Source of all values: a machine-learned model estimating the named method's output, not calculations or measurements. Some random noise has been added.

Q: What is the ML-predicted HSE06 pair binding energy (neutral charge states, negative if unbound) for the 1NN complex of an extra H atom between lattice sites with Ti at an interstitial site in hafnon, HfSiO4? A: 1.3 eV.
When an interstitial Fe atom sitting between the CaAl2 (relaxed from COD 1010450) film and the Si(001) surface (remark: an idealized interface) is treated with ML-predicted r2SCAN, the best-site segregation energy is -1.9 eV.
The entry for an extra N atom between lattice sites located at the Ge(001)/Bi boundary (remark: an idealized interface) records the ML-predicted r2SCAN segregation energy (best interface site versus semiconductor bulk, negative values favour pile-up) as -1.3 eV.
Within ML-predicted r2SCAN+rVV10, the relaxed work of adhesion for MgO(110) (rock salt structure) coated with Pb(111), with 13.4 F atoms per square nanometre at the boundary (remark: this method failed a lab check: a work of adhesion's change between two substrates) comes to 2.46 J/m2.
The work of separation (relaxed separated slabs minus the joined interface, per unit area, with the impurity on its preferred side) that ML-predicted r2SCAN+rVV10 assigns to a film of Sn(100) on anti-anatase-type Mo2N(100) with 11.9 atoms/nm² of P at the interface (remark: this method has passed no lab check, and failed one on pairs that react) is about 0.9 J/m2.
The pair dissociation energy (energy needed to split the neutral pair into isolated neutral defects) that ML-predicted HSE06 assigns to the Cr interstitial directly beside substitutional Sr on the Ga site in InGaAs2 (P-4m2) is 1.4 eV.
